* C₁₃H₁₆N₄O₇ [#2]: ML-r²SCAN+rVV10 mass density 1.59 g cm⁻³
* CrP₄Ta [#8]: ML-r2SCAN meta-GGA volume per atom 15.0 Å³/atom